# Values estimated by a neural network for real and hypothetical materials (not simulated directly)

[ML-r2SCAN+rVV10] KBiS2(10-14) on a rhombohedral GeTe(11-20) substrate: interface dipole barrier = -1.1 eV
[ML-r2SCAN+rVV10] HfSe2(0001) on a ZnSiO3(110) substrate: interface dipole barrier = -0.3 eV